compound; space group; system; theory; remark; result
tetragonal Ta₃Sr₂FrO₁₀; P4/mmm; -; ML-r²SCAN; -; electron effective mass m* 0.45 mₑ
Cu(111)/1L PdS₂; -; -; ML-r2SCAN+rVV10 with HSE06 band edges; this method failed a lab check; electron injection barrier 0.58 eV
monoclinic Ti₂Ca₃SbSe₆S₂; P2₁/c; -; ML-r²SCAN; -; enthalpy of formation -1.56 eV per atom
amorphous In36Sn34Zn30 oxide; -; -; ML-r2SCAN+rVV10; a learned potential made the glass; density 6.51 g/cm^3
Fe₃Al₂Si₄(010) (Cmcm) on Cu₂CdSiTe₄(001) (I4̄2m); -; -; ML-r2SCAN+rVV10; this method failed a lab check; work of separation per unit area 1.57 J/m2
V16S15Br; P4332; -; ML-r²SCAN; -; estimated bandgap energy 0.07 eV
monoclinic GaTiGdSrO₆; P2₁; (1 1 1̄) face; ML-r2SCAN+U; -; surface energy 1.31 J/m2
melt-quenched amorphous lead lanthanum titanium oxide (La/(Pb+La+Ti) = 0.32, Ti/(Pb+La+Ti) = 0.27); -; -; ML-r2SCAN+rVV10; a learned potential made the glass; E 51.8 GPa